BaMgNi(PO4)2 [P-1] | ML-r²SCAN+U | m*_DOS (electrons): 23.2 m₀
C26H29HgNO3 [P1] | ML-r²SCAN+rVV10 | m*_DOS (electrons): 6.3 m₀
K2TeO4 [I4/mmm] | ML-r2SCAN | m*_DOS (electrons): 0.61 m₀
Y3Ti4Co3Bi6O24 [P21] | ML-r²SCAN+U | m*_DOS (electrons): 1.52 m₀
Na2CuPS4 [I-4] | ML-r2SCAN | m*_DOS (electrons): 3.4 m₀
AuTiF6 [P-1] | ML-r²SCAN+rVV10 | m*_DOS (electrons): 19.2 m₀
Ba2GeTe2S2 [P2_1/m] | ML-r²SCAN+rVV10 | m*_DOS (electrons): 0.71 m₀
C16H12MnN2S4 [P-1] | ML-r²SCAN+rVV10 | m*_DOS (electrons): 5.9 m₀
LaGdHo6Te6N4 [P-1] | ML-r²SCAN+rVV10 | m*_DOS (electrons): 1.03 m₀
ordered Ba0.25Ca0.75S [P4/mmm] | ML-r²SCAN+rVV10 | m*_DOS (electrons): 0.84 m₀
Sc3Zn6Co2Ru3O21 [P-1] | ML-r2SCAN | m*_DOS (electrons): 4.8 m₀
Cs2PaTe2Cl4 [C2/m] | ML-r²SCAN+rVV10 | m*_DOS (electrons): 7.8 m₀